compound & functional & result \\
\hline
In$_{0.3125}$Ga$_{0.6875}$As/In$_{0.1875}$Al$_{0.375}$Ga$_{0.4375}$As$_{0.75}$Sb$_{0.25}$ grown on GaAs(001) & ML-HSE06 + SOC & predicted band gap of In$_{0.3125}$Ga$_{0.6875}$As 0.87 eV \\
InAs$_{0.625}$P$_{0.375}$/In$_{0.75}$Al$_{0.25}$As grown on InAs(110) & ML-HSE06 + SOC & predicted band gap of InAs$_{0.625}$P$_{0.375}$ 0.532 eV \\
Zn0.8125Cd0.0625Mg0.125Te/Zn0.6875Mg0.3125Te on GaAs(001) & ML-HSE06 + SOC & predicted band gap of Zn$_{0.8125}$Cd$_{0.0625}$Mg$_{0.125}$Te 1.44 eV \\
In$_{0.1875}$Al$_{0.625}$Ga$_{0.1875}$N/In$_{0.375}$Al$_{0.625}$N grown on Cd$_{0.0625}$Zn$_{0.9375}$O(0001) & ML-HSE06 + SOC & predicted band gap of In$_{0.1875}$Al$_{0.625}$Ga$_{0.1875}$N 3.48 eV \\
In$_{0.375}$Ga$_{0.625}$As$_{0.75}$P$_{0.25}$/Al$_{0.375}$Ga$_{0.625}$As$_{0.75}$P$_{0.25}$ grown on GaAs(001) & ML-HSE06 + SOC & predicted band gap of In$_{0.375}$Ga$_{0.625}$As$_{0.75}$P$_{0.25}$ 1.11 eV \\
Zn$_{0.25}$Cd$_{0.75}$Se/Al$_{0.5}$Ga$_{0.5}$As$_{0.25}$Sb$_{0.75}$ grown on GaAs(001) & ML-HSE06 + SOC & predicted band gap of Zn$_{0.25}$Cd$_{0.75}$Se 1.44 eV \\
GaAs$_{0.4375}$Sb$_{0.5625}$/InAs grown on GaSb(001) & ML-HSE06 + SOC & predicted band gap of GaAs$_{0.4375}$Sb$_{0.5625}$ 0.310 eV \\
In$_{0.25}$Ga$_{0.75}$As/Al$_{0.6875}$Ga$_{0.3125}$As$_{0.6875}$Sb$_{0.3125}$ grown on Si$_{0.25}$Ge$_{0.75}$(110) & ML-HSE06 + SOC & predicted band gap of In$_{0.25}$Ga$_{0.75}$As 0.95 eV \\
Zn$_{0.375}$Cd$_{0.625}$Se/Al$_{0.875}$Ga$_{0.125}$As$_{0.25}$Sb$_{0.75}$ grown on GaSb(001) & ML-HSE06 + SOC & predicted band gap of Zn$_{0.375}$Cd$_{0.625}$Se 1.42 eV \\
CdS0.5Se0.5/In0.3125Al0.1875Ga0.5As0.75Sb0.25 on InP(001) & ML-HSE06 + SOC & predicted band gap of CdS$_{0.5}$Se$_{0.5}$ 1.64 eV \\
Al$_{0.6875}$Ga$_{0.3125}$Sb/MgS$_{0.5625}$Te$_{0.4375}$ grown on InP(110) & ML-HSE06 + SOC & predicted band gap of Al$_{0.6875}$Ga$_{0.3125}$Sb 0.83 eV \\
In$_{0.5625}$Al$_{0.4375}$P/Al$_{0.5}$Ga$_{0.5}$As$_{0.625}$Sb$_{0.375}$ grown on InP(001) & ML-HSE06 + SOC & predicted band gap of In$_{0.5625}$Al$_{0.4375}$P 1.86 eV \\
In$_{0.5}$Al$_{0.5}$P/Ge grown on GaAs(001) & ML-HSE06 + SOC & predicted band gap of In$_{0.5}$Al$_{0.5}$P 2.19 eV \\
GaAs$_{0.25}$P$_{0.75}$/AlAs grown on GaAs(001) & ML-HSE06 + SOC & predicted band gap of GaAs$_{0.25}$P$_{0.75}$ 1.64 eV \\
In0.375Ga0.625As0.125Sb0.875/Al0.125Ga0.875Sb on In0.125Al0.875Sb(001) & ML-HSE06 + SOC & predicted band gap of In$_{0.375}$Ga$_{0.625}$As$_{0.125}$Sb$_{0.875}$ 0.214 eV \\
In$_{0.1875}$Al$_{0.125}$Ga$_{0.6875}$As/Hg$_{0.125}$Mg$_{0.875}$S grown on AlAs(001) & ML-HSE06 + SOC & predicted band gap of In$_{0.1875}$Al$_{0.125}$Ga$_{0.6875}$As 1.25 eV \\